Surrogate-model predictions for real and hypothetical materials (not first-principles results).

monoclinic MnGeTe (space group C2/m) | ML-r²SCAN | shear modulus 16.2 GPa